These notes report only estimates from a machine-learned model of what the named methods would give, not calculations or measurements. Some random noise has been added.

The ML-estimated r2SCAN result for the dopant segregation energy of substitutional C on the Si site at the interface between amorphous ErLaO3 and Si(001) (remark: an idealized interface; a learned potential made the glass) is about -1.6 eV.
Next is a single Au interstitial where MoSi2 (MoSi2 type) meets Ge(110) (remark: an idealized interface), where ML-estimated r2SCAN puts the bulk-to-interface segregation energy at -2.12 eV.
For the best-site segregation energy (interface minus semiconductor interior) for interstitial S at the junction of amorphous Ga2O3 and Si(001) (remark: an idealized interface; a learned potential made the glass), the ML-estimated r2SCAN value is about -2.7 eV.
In this work, the work of separation for Al3Sc(111)/HfSi(210) (FeB structure) with an amount of F equivalent to 0.12 ML between film and substrate (remark: not checked against measurements) at the ML-estimated r2SCAN level is 1.81 J/m².
ML-estimated r2SCAN puts the work of separation for SiC(110) (zinc blende structure) coated with TiN(001), with Al at an areal density of 6.5 nm^-2 at the boundary (remark: not checked against measurements) at 0.92 J/m2.
